Estimates, from a fitted model

For each compound: ML-estimated volume per atom [Å³ per atom]; ML-estimated enthalpy of formation [eV/atom]
U<sub>2</sub>KCs<sub>2</sub>Si<sub>4</sub>Te<sub>14</sub>, 36.0, -0.70
Np<sub>2</sub>Cl<sub>4</sub>O<sub>9</sub>, 18.96, -1.60
UPC<sub>4</sub>S<sub>2</sub>O<sub>6</sub>, 19.29, -1.37
W<sub>3</sub>ThNa<sub>2</sub>O<sub>12</sub>, 13.09, -2.60
UMnSe2O8, 14.23, -1.91
ThZn<sub>2</sub>S<sub>6</sub>, 21.1, -1.19
NaPuGa5O12F, 11.86, -2.30
CoU<sub>3</sub>Nd<sub>5</sub>Se<sub>16</sub>, 24.3, -1.64
UGeF, 17.90, -1.92
RuSn<sub>4</sub>U, 22.4, -0.35